Estimates for ideal, clean interfaces

| Formula | Method | Remark | Work of separation W<sub>sep</sub> [J m⁻²] |
|---|---|---|---|
| I4/m Ti5Se4(100) on Fm-3m Rb2SnCl6(111) | ML-estimated r²SCAN+rVV10 | this method failed a lab check: work of separation | 0.48 |
| I-4 ZnGa2Se4(001) on I-42m Cu2CdSnS4(001) | ML-estimated r²SCAN+rVV10 | - | 0.94 |